monoclinic Ag₂MgSiSe₄ (Pc, No. 7) | ML-r2SCAN meta-GGA | formation energy per atom -0.6 eV/atom
rhombohedral BaSiF₆ (R-3, No. 148) | ML-r2SCAN meta-GGA | optical dielectric constant calculated with r2SCAN 2.2
orthorhombic Zn₃CuAg₂ intermetallic (Cmmm, No. 65) | ML-r2SCAN meta-GGA | bulk resistivity at room temperature 6 μΩ·cm
Na3Mn2PaS6 (P21) | ML-r2SCAN meta-GGA | effective mass of a hole (m*h) 4 m₀